About these data: all values are estimated by a machine-learned model of the named method and are neither calculated nor measured. Some random noise has been added.

Going by surrogate HSE06, the association energy (energy released on pairing, with all species neutral) for interstitial Mn paired with interstitial Cr at nearest-neighbour distance in Ge should be about 2.6 eV.
For the work of separation (relaxed, with the impurity staying on whichever surface gives the lower energy) of the NiAl(110)/MoSi2(001) (molybdenum disilicide structure) stack with 6.5e14 atoms/cm² of Mn between the layers (remark: this method has passed no lab check, and failed one on pairs that react), surrogate r2SCAN+rVV10 yields 3.7 J/m².
The entry for Ge (Fd-3m) containing Zn at an interstitial site attached to a vacant site bordered by three B in substitutional positions records the surrogate HSE06 interstitial detachment energy (cost of moving the added interstitial far from the cluster, all species neutral) as 4.4 eV.
Surrogate r2SCAN puts the energy of segregation (dopant at the optimal interface site minus dopant in the semiconductor) for Bi on a host lattice site at the interface between Gd3Si5 and Si(110) (remark: an idealized interface) at -1.1 eV.
Surrogate r2SCAN+rVV10 | the CuPd(110)/HfO2(101) (tetragonal zirconia structure) stack with 0.64 ML of Cl between the layers (remark: this method failed a lab check: a work of adhesion's change between two substrates) | film-substrate work of separation (including relaxation, with the impurity remaining on the surface where it is more stable) | 0.65 J/m²
Evaluating the neutral-state binding energy for the nearest-neighbour configuration of one Mo atom adsorbed on the sheet and an extra Pt atom on the monolayer in monolayer MoTe2 with surrogate HSE06 gives about 1.12 eV.
Next is a single Au interstitial paired with substitutional Se on the O site at nearest-neighbour distance in fluorite CeO2, where surrogate HSE06 puts the pair binding strength (energy by which the neutral pair lies below its separate neutral constituents) at 0.45 eV.
According to surrogate HSE06, the incremental interstitial binding energy for the complex formed when a single Ta interstitial joins a dopant-vacancy complex of composition CV in silicon (remark: all defects neutral) equals 4.27 eV.
Q: What is the surrogate r2SCAN+rVV10 relaxed adhesion energy (work per area to split the interface, minimized over which surface keeps the impurity) for Rh(111) on monoclinic tungsten trioxide-type WO3(010) with 9.0 C atoms per square nanometre between them (remark: this method failed a lab check: a work of adhesion's change between two substrates)? A: 0.8 J/m2.
The surrogate HSE06 complex binding energy (sum of the two neutral formation energies minus that of the neutral pair) for C substituting for N and Sb at a site normally held by B side by side in cubic BN is 5.48 eV.
For an interface between amorphous Y0.8Al0.2O1.5 and Si(001) containing the Pd_i defect (remark: an idealized interface; a learned potential made the glass), the minimum segregation energy (interface minus semiconductor interior, at the most favourable site) at the surrogate r2SCAN level of theory is about -1.00 eV.
The short answer is that the surrogate HSE06 binding energy (separated minus paired, all defects neutral) for the 1NN complex of a single Fe interstitial with a single Mn interstitial in wurtzite AlN is 1.08 eV.
In this work, the segregation energy per atom (most stable interface position minus a position inside the semiconductor) for substitutional S on the Si site at the junction of Pt3Ga and Si(001) (remark: an idealized interface) at the surrogate r2SCAN level is -2.8 eV.
